Machine-learning estimates, not calculations

{"formula": "HgI₂(001) deposited on ε-GaSe(0001)", "xc": "ML-r2SCAN+rVV10", "ideal work of separation (W_sep) [J m⁻²]": 0.19}
{"formula": "Fdd2 Y3Ge5(010) on Pm-3m CuAu3(100)", "xc": "ML-r2SCAN+rVV10", "ideal work of separation (W_sep) [J m⁻²]": 2.38}
{"formula": "P63/mmc MoTe2(0001) on I4/m CsAgO(110)", "xc": "ML-r2SCAN+rVV10", "ideal work of separation (W_sep) [J m⁻²]": 0.33}
{"formula": "PdTe(10-10) deposited on RbHoS₂(10-14)", "xc": "ML-r2SCAN+rVV10", "remark": "this method failed a lab check: work of separation", "ideal work of separation (W_sep) [J m⁻²]": 0.37}
{"formula": "C2/m TaTe2(20-1) on C2/m Ni3Sn4(100)", "xc": "ML-r2SCAN+rVV10", "ideal work of separation (W_sep) [J m⁻²]": 1.41}
{"formula": "NiSb₂(010) deposited on AlN(11-20)", "xc": "ML-r2SCAN+rVV10", "remark": "this method failed a lab check: work of separation", "ideal work of separation (W_sep) [J m⁻²]": 1.12}
{"formula": "tetragonal MoO₂(001) deposited on La₂O₂S(0001)", "xc": "ML-r2SCAN+rVV10", "remark": "this method failed a lab check: work of separation", "ideal work of separation (W_sep) [J m⁻²]": 1.28}
{"formula": "Ag(111) deposited on ZnCl₂(100)", "xc": "ML-r2SCAN+rVV10", "remark": "this method failed a lab check: work of separation", "ideal work of separation (W_sep) [J m⁻²]": 0.77}
{"formula": "Fm-3m Ag(110) on Fm-3m Pd(111)", "xc": "ML-r2SCAN+rVV10", "ideal work of separation (W_sep) [J m⁻²]": 2.77}
{"formula": "C2/c BiO2(111) on I4/mmm Sr2TiO4(110)", "xc": "ML-r2SCAN+rVV10", "ideal work of separation (W_sep) [J m⁻²]": 1.5}
{"formula": "Pm-3m YbHg(110) on P42/n Hf3Ge(100)", "xc": "ML-r2SCAN+rVV10", "ideal work of separation (W_sep) [J m⁻²]": 2.43}
{"formula": "P-4m2 Si3Ge(112) [diamond structure (110)] on Pnma Ca3SiO(100)", "xc": "ML-r2SCAN+rVV10", "ideal work of separation (W_sep) [J m⁻²]": 1.71}
{"formula": "Ba₂OTe(001) deposited on SrIn₂P₂(0001)", "xc": "ML-r2SCAN+rVV10", "ideal work of separation (W_sep) [J m⁻²]": 0.66}
{"formula": "KErS₂(0001) deposited on Ga₂Te₅(100)", "xc": "ML-r2SCAN+rVV10", "ideal work of separation (W_sep) [J m⁻²]": 0.35}
{"formula": "Ni₃B(001) deposited on V₃Sb(110)", "xc": "ML-r2SCAN+rVV10", "ideal work of separation (W_sep) [J m⁻²]": 5.7}
{"formula": "AuSn₄(001) deposited on TiP₂S₆(100)", "xc": "ML-r2SCAN+rVV10", "remark": "this method failed a lab check: work of separation", "ideal work of separation (W_sep) [J m⁻²]": 0.28}
{"formula": "RbAu(100) deposited on Cu₂HgGeS₄(001)", "xc": "ML-r2SCAN+rVV10", "ideal work of separation (W_sep) [J m⁻²]": 0.68}
{"formula": "Ta₅N₆(10-10) deposited on K(100)", "xc": "ML-r2SCAN+rVV10", "ideal work of separation (W_sep) [J m⁻²]": 1.29}
{"formula": "V₈N(110) deposited on GaSb(100)", "xc": "ML-r2SCAN+rVV10", "remark": "this method failed a lab check: work of separation", "ideal work of separation (W_sep) [J m⁻²]": 3.34}
{"formula": "Ti₂AlC(0001) deposited on WB(001)", "xc": "ML-r2SCAN+rVV10", "ideal work of separation (W_sep) [J m⁻²]": 5.44}
{"formula": "I4/mmm TiGa3(112) on Im-3m K(110)", "xc": "ML-r2SCAN+rVV10", "ideal work of separation (W_sep) [J m⁻²]": 0.88}
{"formula": "SrO(100) deposited on Sb₂Te₃(0001)", "xc": "ML-r2SCAN+rVV10", "ideal work of separation (W_sep) [J m⁻²]": 0.39}
{"formula": "TlCl(110) deposited on IrSb₃(110)", "xc": "ML-r2SCAN+rVV10", "ideal work of separation (W_sep) [J m⁻²]": 0.63}
{"formula": "TiAl(101) deposited on VB₂(10-11)", "xc": "ML-r2SCAN+rVV10", "ideal work of separation (W_sep) [J m⁻²]": 3.9}
{"formula": "FePd(101) deposited on Ti₂GaC(0001)", "xc": "ML-r2SCAN+rVV10", "ideal work of separation (W_sep) [J m⁻²]": 4.63}
{"formula": "IrO₂(110) deposited on NiSb₂(010)", "xc": "ML-r2SCAN+rVV10", "ideal work of separation (W_sep) [J m⁻²]": 1.85}
{"formula": "Y₂BiO₂(001) deposited on YB₂(11-20)", "xc": "ML-r2SCAN+rVV10", "ideal work of separation (W_sep) [J m⁻²]": 2.22}
{"formula": "P63/mmc V2AlC(0001) on P63/mmc Sm(0001)", "xc": "ML-r2SCAN+rVV10", "ideal work of separation (W_sep) [J m⁻²]": 3.54}
{"formula": "rock salt-type TiC(110) with a Cu(111) overlayer", "xc": "ML-r2SCAN+rVV10", "remark": "this method has passed no lab check, and failed one on pairs that react", "separation work [J m⁻²]": 3.57}
{"formula": "Ti(0001) deposited on Ba₃As₂O₈(01-12)", "xc": "ML-r2SCAN+rVV10", "remark": "this method failed a lab check: work of separation", "ideal work of separation (W_sep) [J m⁻²]": 1.25}
{"formula": "Ta₅Si₃(110) deposited on SrAg₅(11-21)", "xc": "ML-r2SCAN+rVV10", "ideal work of separation (W_sep) [J m⁻²]": 2.55}